Rough figures, taken from calculations and perturbed at random

approximate HSE06 run on alpha-GaN, P_N substitutional defect and an extra Be atom between lattice sites on neighbouring sites (remark: the host may rearrange around P_N–Be_i(0)) finished: stabilization energy of the pair in P_N(0) + Be_i(+2) + 2 e⁻ → P_N–Be_i(0) = 0.22 eV
approximate HSE06 run on α-quartz SiO2 (P3221), S-on-O substitution adjacent to H at an interstitial site finished: neutral binding energy = -0.34 eV
approximate HSE06 run on wurtzite AlN (P63mc), Hf at an Al site paired with a Si_Al substitution finished: binding energy (positive if they attract) (Hf_Al(+1) + Si_Al(+1) → Hf_Al–Si_Al(+2)) = -0.13 eV
approximate HSE06 run on HfZrO4 (Pc), Mg on Hf's site next to Ti on Hf's site, an ordered alloy finished: binding energy associated with Mg_Hf(-2) + Ti_Hf(0) → Mg_Hf–Ti_Hf(-2) = -0.17 eV
approximate HSE06 run on monoclinic HfO2, Ba on Hf's site next to S on O's site (remark: the host may rearrange around Ba_Hf(0)) finished: binding energy associated with Ba_Hf(0) + S_O(+2) → Ba_Hf–S_O(+2) = 3.1 eV
approximate HSE06 run on monoclinic ZrO2 (P21/c), vacant O site and Sr on the Zr sublattice side by side finished: binding energy for Sr_Zr(-2) + v_O(+2) → Sr_Zr–v_O(0) = 2.03 eV
approximate HSE06 run on zinc-blende SiGe, Sb at a site normally held by Si immediately neighbouring F at an interstitial site, an ordered alloy (remark: F_i(+1) can rearrange into a lower defect; F_i can rearrange into a lower defect) finished: binding energy evaluated at the valence band's top = -0.15 eV
approximate HSE06 run on 4H-SiC, nearest-neighbour pair of C at an interstitial site and substitutional Al on the Si site finished: binding energy of the complex formed via Al_Si(-1) + C_i(-1) → Al_Si–C_i(-2) = -0.93 eV